Q: What does an ML model of a dielectric-dependent hybrid + spin-orbit coupling give for the β-Ga₁.₅Al₀.₅O₃–β-In₂O₃ heterointerface grown on β-AlGaO₃(−201) (remark: this method failed a lab check)?
A: The CBM of β-In₂O₃ relative to β-Al₀.₅Ga₁.₅O₃ is -1.51 eV.

Q: What does ML-r²SCAN on a learned potential's paths give for Mg migration by the vacancy mechanism in Gd2MgO4 (P21/m) (charge: 2, path: the easiest)?
A: The migration energy is 1.31 eV.

Task: estimate the ML-r2SCAN meta-GGA result for Y₈CoAg₂ (C2/m).
Answer: formation energy from the elements -0.10 eV atom⁻¹

Q: What does ML-HSE06 + spin-orbit coupling give for Zn0.75Mg0.25S0.8125Te0.1875/GaAs0.5P0.5 on GaAs(001) (remark: this method failed a lab check)?
A: The VBM of Zn₀.₇₅Mg₀.₂₅S₀.₈₁₂₅Te₀.₁₈₇₅ relative to GaAs₀.₅P₀.₅ is -0.85 eV.

Q: What does ML-r2SCAN meta-GGA give for a (100)-oriented AgAlSi₂P₄ surface (I-42m)?
A: The surface formation energy is 0.85 J m⁻².

Q: What does ML-r2SCAN meta-GGA give for Li₃Mg₂SbS₆ (P1) (absolute temperature 300 K)?
A: The κ_L (isotopically pure) is 2.72 W m-1 K-1.

Q: What does ML-r²SCAN+rVV10 give for amorphous Si76Mo9Fe8Al7 oxynitride with 8% N (remark: a learned potential made the glass)?
A: The per-atom formation energy is -2.69 eV atom⁻¹.

Task: estimate the ML-r2SCAN meta-GGA result for CeMnSe₃ (Pnma).
Answer: estimated electronic band gap 0.00 eV

Task: estimate the ML-r²SCAN on a learned potential's paths result for diffusion of interstitial zinc in CdZn₇Se₈ (F-43m) (ion charge: 2, path: the easiest).
Answer: migration energy 0.73 eV

Q: What does ML-r²SCAN+rVV10 give for melt-quenched amorphous Ge₀.₅₇Ta₀.₄₃Ox (remark: a learned potential made the glass)?
A: The density (d) is 5.50 g/cm³.

Q: What does ML-r2SCAN meta-GGA give for S in Pt at 400 K?
A: The ΔG_seg (bulk → GB) is -1.29 eV.

Q: What does ML-HSE06 hybrid DFT give for Ti₂GaP (P6₃/mmc)?
A: The estimated electronic band gap is 0.00 eV.